Formula	Space group	Case	Method	Defect formation energy [eV]
sulfur	P3121	neutral monovacancy, S-rich	ML-r²SCAN+rVV10	0.85
Th2C	Fd-3m	neutral vacant Th site, Th-rich	ML-DFT (r2SCAN)	2.68
NaCu2VSe4	Ama2	neutral vacant Cu site, Cu-rich	ML-DFT (r2SCAN)	1.09
Hf2Pd3Zn2	C2/m	neutral vacant Zn site, Zn-rich	ML-DFT (r2SCAN)	1.50
Pb2OsO6	P21/c	neutral vacant O site, O-rich	ML-DFT (r2SCAN)	1.72
Sr2PtO4	I4/mmm	neutral vacant Sr site, Sr-rich	ML-DFT (r2SCAN)	7.39
ZnB4O7	Cmcm	neutral B vacancy, B-rich	ML-DFT (r2SCAN)	10.25
Hf2Nb5C5	P-1	neutral vacant C site, C-rich	ML-DFT (r2SCAN)	2.03
Ga7Pt9	P4/mmm	neutral vacant Pt site, Pt-rich	ML-DFT (r2SCAN)	0.50
Al2GeS	I-42d	neutral Al vacancy, Al-rich	ML-DFT (r2SCAN)	2.38
KNaPtO2	P21/m	neutral Pt vacancy, Pt-rich	ML-DFT (r2SCAN)	1.56
Ba2SrCaZn2W2O12	Fdd2	neutral vacant O site, O-rich	ML-r²SCAN+U	5.13
Ca5CuAgBi	Fmmm	neutral vacant Bi site, Bi-rich	ML-DFT-PBEsol	3.18
Ba6Cu2Hg	Immm	neutral vacant Cu site, Cu-rich	ML-DFT (r2SCAN)	-0.06
Ti4AsN3	P63/mmc	neutral N vacancy, N-rich	ML-DFT (r2SCAN)	3.26
MgPdAuGa	Imm2	neutral vacant Mg site, Mg-rich	ML-DFT (r2SCAN)	1.37
ZrUTeO8	P-421c	neutral vacant O site, O-rich	ML-r²SCAN+rVV10	2.08
Zn2OS	R3m	neutral S vacancy, S-rich	ML-DFT (r2SCAN)	3.17
HfW2O6	P21/c	neutral vacant O site, O-rich	ML-DFT (r2SCAN)	5.60
Cd2TeS	R3m	neutral Cd vacancy, Cd-rich	ML-r²SCAN+rVV10	2.36
Mn3Ni3Sn2	R3m	neutral vacant Sn site, Sn-rich	ML-DFT (r2SCAN)	1.43
CaMgOF5	Cmc21	neutral Mg vacancy, Mg-rich	ML-DFT (r2SCAN)	11.66
MnNi3Be4	Cmmm	neutral vacant Mn site, Mn-rich	ML-DFT (r2SCAN)	1.58
Sr2Pb5Cu2S8	P-1	neutral vacant Sr site, Sr-rich	ML-r²SCAN+rVV10	5.54
Cu2HgSiS4	Pmn21	neutral Cu vacancy, Cu-rich	ML-r²SCAN+rVV10	0.40
copper selenite	Pnma	neutral vacant Cu site, Cu-rich	ML-DFT (r2SCAN)	3.04
U4ScN5	I4/m	neutral vacant N site, N-rich	ML-DFT (r2SCAN)	4.30
orthorhombic perovskite yttrium indium oxide	-	neutral vacant Y site, Y-rich	ML-DFT (r2SCAN)	13.24
La2Sc3Nb3P2O20	P2	neutral Sc vacancy, Sc-rich	ML-DFT (r2SCAN)	13.68
K2CdP2O7	C2/c	neutral vacant O site, O-rich	ML-DFT (r2SCAN)	4.48
Ca3Cr2Si4O14	C2/c	neutral vacant O site, O-rich	ML-r²SCAN+U	5.44
TaGa9Al2	P4/mmm	neutral vacant Al site, Al-rich	ML-DFT (r2SCAN)	-0.29